These calculated values have been blurred a little, so none is exact

{"compound": "cubic MgO", "space_group": "Fm-3m, no. 225", "system": "N_i migration, rock-salt, +1 charge state, unpaired electrons: 2", "method": "approximate DFT-r2SCAN", "migration barrier (in all three dimensions) [eV]": 2.36}
{"compound": "monoclinic InGaZnO4", "space_group": "P2/m, no. 10", "system": "F_O–Sn_Ga pair, atomically ordered alloy", "method": "approximate DFT-HSE06", "binding energy (positive if they attract) (Fermi level at mid-gap) [eV]": -0.87}
{"compound": "cubic GaP", "system": "Si_Ga–V_Ga pair", "method": "approximate DFT-HSE06", "remark": "Si_Ga–v_Ga can rearrange into a lower defect", "transition level above valence band (0/-1) [eV]": 0.65}
{"compound": "hexagonal AlN", "space_group": "P63mc, no. 186", "system": "Co_i migration, wurtzite, +1 charge state, unpaired electrons: 2", "method": "approximate DFT-r2SCAN", "migration barrier (within the (0 0 1) plane) [eV]": 1.3}
{"compound": "β-Ga2O3", "system": "Ca_Ga–Hf_Ga pair", "method": "approximate DFT-HSE06", "binding energy (positive if they attract) (between neutral defects) [eV]": 3.76}
{"compound": "corundum (Al2O3)", "system": "La_Al–Cu_i pair", "method": "approximate DFT-HSE06", "remark": "La_Al–Cu_i(+2) is lower with its parts further apart", "transition level above valence band (+3/+2) [eV]": 1.17}
{"compound": "wurtzite GaN", "space_group": "P63mc, no. 186", "system": "Sc_Ga–N_i pair", "method": "approximate DFT-HSE06", "binding energy (positive if they attract) (Sc_Ga(0) + N_i(-1) → Sc_Ga–N_i(-1)) [eV]": 1.39}
{"compound": "rutile SnO2", "space_group": "P42/mnm, no. 136", "system": "Nb_Sn–Zn_Sn pair", "method": "approximate DFT-HSE06", "binding energy (positive if they attract) (Fermi level at mid-gap) [eV]": 1.52}